Machine-learning estimates, not calculations

Vanadium migration by the interstitial mechanism in LiTaO3 (R3c) (rhombohedral, charge +5) was studied in estimated r²SCAN, where its migration barrier equals 3.06 eV. Within estimated HSE06, the +4 state of the Cr interstitial in GeO2 (P42/mnm) (rutile) is found to have a migration barrier of 1.49 eV. Within estimated HSE06, the N_O-Nb_In complex in cubic In2O3 (remark: shallow levels aren't counted) is found to have a +5/+3 level below the conduction band minimum of 1.93 eV. Within ML-estimated HSE06, C on O's site next to Ga on Be's site in wurtzite BeO (P63mc) (remark: shallow levels aren't counted) is found to have a ε(0/-1) measured down from the conduction band edge of 5.64 eV. Ni on the Y sublattice in the first coordination shell of H at an interstitial site in bixbyite Y2O3 was studied in ML-HSE06 (remark: shallow levels aren't counted), where its energy of the 0/-2 transition above the valence band top equals 3.86 eV. Interstitial K, q = +1 in cubic BN was studied in ML-HSE06, where its diffusion barrier equals 1.71 eV. Within surrogate HSE06, Ga on Si's site next to interstitial N in beta-Si3N4 (P63/m) (remark: shallow levels aren't counted) is found to have a thermodynamic charge transition level (+1/0) from the valence band of 0.84 eV. Within ML-estimated HSE06, a complex of F at an O site and I replacing an O atom in α-quartz SiO2 is found to have a neutral binding energy of 3.49 eV.